Machine-learning estimates (not first-principles results):

At the ML-r²SCAN level, Ag4CaZn (space group C2/m) shows a C_abs/V of a small sphere in water (400–700 nm) of 28.7 μm²/μm³.

According to ML-r²SCAN, Zr2Sc3SbSeO4 (space group R3m) has a C_abs/V of a small sphere in water (400–700 nm) of 19.0 μm²/μm³.

According to ML-r²SCAN, Sc4GeC2La (space group P-6m2) has a C_abs/V of a small sphere in water (400–700 nm) of 18.9 μm²/μm³.

At the ML-r²SCAN level, MgGe (space group Pnma) shows a C_abs/V of a small sphere in water (400–700 nm) of 7.62 μm²/μm³.

According to ML-r²SCAN, Sr2Pt2SbP (space group P3m1) has a C_abs/V of a small sphere in water (400–700 nm) of 25.5 μm²/μm³.

According to ML-r²SCAN+rVV10, Ba3SrNi (space group Cc) has a C_abs/V of a small sphere in water (400–700 nm) of 36.8 μm²/μm³.

At the ML-r²SCAN level, ScZrPt2 (space group Cmcm) shows a C_abs/V of a small sphere in water (400–700 nm) of 18.4 μm²/μm³.

According to ML-r²SCAN, LaCaCu2Si2 (space group P-3m1) has a C_abs/V of a small sphere in water (400–700 nm) of 24.5 μm²/μm³.